Q: What does ML-DFT-HSE06 give for Cs2Zr3SnBr3Cl12 (space group P4/mnc, no. 128)?
A: The ε∞ is 3.67.

Q: What does ML-DFT-r2SCAN give for Rb2Cd6Si10Te2O31 (space group Cmmm, no. 65)?
A: The r2SCAN-calculated ε_inf is 3.00.

Q: What does ML-DFT-r2SCAN give for Cd3Ga3NbSi2O14 (space group P321, no. 150)?
A: The ε∞ is 3.67.

Task: estimate the ML-DFT-r2SCAN result for RbFr2VSe3S (space group P1).
Answer: r2SCAN-calculated ε_inf 3.95

Task: estimate the ML-r2SCANh result for Sr2MnOS3 (space group Cmc21, no. 36).
Answer: ε∞ 5.93

Task: estimate the ML-r2SCANh result for SrHfWO6 (space group P-31c, no. 163).
Answer: ε∞ 3.71

Task: estimate the ML-DFT-r2SCAN result for Nb2Ir2BiSb (space group I-42d, no. 122).
Answer: ε∞ 20.0

Q: What does ML-r2SCAN and r2SCAN+rVV10 give for Rb2OCl3 (space group Pnma, no. 62)?
A: The ε∞ is 2.51.